Within ML-r2SCAN, VSn$_{2}$ on a SiGe(001) substrate is found to have an interfacial energy γ of 0.9 J m⁻².
TiRh$_{3}$ on an InAlP$_{2}$(001) substrate was studied in ML-r2SCAN, where its interfacial energy γ equals -0.2 J m⁻².
Rh2Si on ZnO(10-10) was studied in ML-r2SCAN, where its interfacial energy γ equals 1.2 J m⁻².
Within ML-r2SCAN, WIr3 on GaP(001) is found to have an interfacial energy γ of 1.3 J m⁻².